Values estimated by a neural network for possibly hypothetical materials (not simulated directly)

Q: What does ML-r2SCAN+rVV10 and r2SCAN give for RbSr6GaSi3Se15 in Pm-3?
A: The sum of IR intensities is 4700 km/mol.

Task: estimate the ML-r2SCAN+rVV10 and r2SCAN result for InAs3Se6 in P21/m.
Answer: sum of IR intensities 3495 km/mol

Task: estimate the ML-DFT-r2SCAN result for SrAg2V4O12 in P4/nbm.
Answer: sum of IR intensities 15340 km/mol

Q: What does ML-DFT-r2SCAN give for CaSc2HfO6 in R3?
A: The sum of IR intensities is 10319 km/mol.

Q: What does ML-DFT-r2SCAN give for Ca7Tl14Bi4Te3S31 in P-1?
A: The sum of IR intensities is 15634 km/mol.

Task: estimate the ML-PBEsol+U result for La4ScSbSe8 in P-1.
Answer: sum of IR intensities 5621 km/mol

Q: What does ML-r2SCAN+rVV10 and r2SCAN give for C10H12O14Sc2 in P-1?
A: The sum of IR intensities is 18734 km/mol.

Q: What does ML-r2SCAN+U and HSE06 give for Ti16O31 in P-1?
A: The sum of IR intensities is 48618 km/mol.

Task: estimate the ML-r2SCAN+rVV10 and r2SCAN result for SbB3S6 in R3.
Answer: sum of IR intensities 5499 km/mol

Task: estimate the ML-r2SCAN+rVV10 and r2SCAN result for Cs2CdGeTe4 in I-42m.
Answer: sum of IR intensities 766 km/mol

Task: estimate the ML-DFT-r2SCAN result for InGeSbS6 in P42nm.
Answer: sum of IR intensities 4211 km/mol

Task: estimate the ML-DFT-r2SCAN result for NaPdSbS4 in I4/mcm.
Answer: sum of IR intensities 1364 km/mol

Task: estimate the ML-r2SCAN+rVV10 and r2SCAN result for Rb2SnAs2 in Ibam.
Answer: sum of IR intensities 718 km/mol

Q: What does ML-DFT-r2SCAN give for Sr2TbSbO6 in Fm-3m?
A: The sum of IR intensities is 8019 km/mol.

Task: estimate the ML-r2SCAN+U and HSE06 result for Am2Co(CrO4)2(TeO3)2 in P-1.
Answer: sum of IR intensities 17522 km/mol

Task: estimate the ML-DFT-r2SCAN result for SrAgLuSe3 in P21/m.
Answer: sum of IR intensities 1308 km/mol